Formula & Space group & Theory & Remark & Result \\
\hline
YRh$_{4}$Ge & #123 & ML-r²SCAN & - & shear modulus G 73 GPa \\
amorphous Ta70B21Ca9 oxide & - & ML-r2SCAN+rVV10 & a learned potential made the glass & ΔE$_{f}$ -2.96 eV atom⁻¹ \\
Ir$_{2}$MoO$_{7}$ (201) & #2 & ML-r2SCAN+rVV10 & - & specific surface energy 1.37 J/m² \\
glassy GeTeS (atomic ratio Ge:Te:S = 24:36:40) & - & ML-r2SCAN+rVV10 & a learned potential made the glass & ΔE$_{f}$ -0.12 eV atom⁻¹ \\